* P4/nmm CaHI(001) on P-6m2 NbN(10-10): ML-r²SCAN+rVV10 (remark: this method failed a lab check) work of separation (WoS) 0.28 J/m^2
* RbAu(100) [Pm-3m]/BaSnO3(110) [Pm-3m] stack: ML-r²SCAN+rVV10 (remark: this method failed a lab check) work of separation (WoS) 1.04 J/m^2
* Fm-3m ZrN(100) on Fm-3m BaSe(100): ML-r²SCAN+rVV10 (remark: this method failed a lab check) work of separation (WoS) 0.66 J/m^2
* Li(110) [Im-3m]/Sb2Te3(0001) [R-3m] stack: ML-r²SCAN+rVV10 (remark: this method failed a lab check) work of separation (WoS) 1.27 J/m^2
* TlBr(110) [Pm-3m]/MgB7(011) [Imma] stack: ML-r²SCAN+rVV10 (remark: this method failed a lab check) work of separation (WoS) 0.99 J/m^2
* Pm-3m CuAu3(100) on Pmn21 WTe2(001): ML-r²SCAN+rVV10 (remark: this method failed a lab check) work of separation (WoS) 0.98 J/m^2
* Sn(100) [I41/amd]/HfW2(111) [Fd-3m] stack: ML-r²SCAN+rVV10 (remark: this method failed a lab check) work of separation (WoS) 3.61 J/m^2
* Cu2SnTe3(010) [Imm2]/CdCl2(0001) [R-3m] stack: ML-r²SCAN+rVV10 (remark: this method failed a lab check) work of separation (WoS) 0.17 J/m^2
* YSe(100) [Fm-3m]/GeTe(11-20) [R3m] stack: ML-r²SCAN+rVV10 (remark: this method failed a lab check) work of separation (WoS) 1.06 J/m^2
* LaYO3(100) [Pnma]/AlBP2(001) [P-4m2] [zincblende (100)] stack: ML-r²SCAN+rVV10 (remark: this method failed a lab check) work of separation (WoS) 1.56 J/m^2
* K3OI(100) [Pm-3m]/Cu3TaS4(100) [P-43m] stack: ML-r²SCAN+rVV10 (remark: this method failed a lab check) work of separation (WoS) 1.27 J/m^2
* Pbcn FeAl3Si2(100) on Pnma Nb2C(100): ML-r²SCAN+rVV10 (remark: this method failed a lab check) work of separation (WoS) 4.00 J/m^2
* HfSiO4(101) [I41/amd]/GeO2(100) [P42/mnm] stack: ML-r²SCAN+rVV10 (remark: this method failed a lab check) work of separation (WoS) 0.63 J/m^2
* ZnS(110) [F-43m]/Lu2SiO5(11-1) [C2/c] stack: ML-r²SCAN+rVV10 (remark: this method failed a lab check) work of separation (WoS) 0.91 J/m^2
* ZrGe2(001) [Cmcm]/Ta5N6(0001) [P63/mcm] stack: ML-r²SCAN+rVV10 (remark: this method failed a lab check) work of separation (WoS) 2.43 J/m^2
* CaGa4O7(100) [C2/c]/SrTiO3(100) [Pm-3m] stack: ML-r²SCAN+rVV10 (remark: this method failed a lab check) work of separation (WoS) 2.22 J/m^2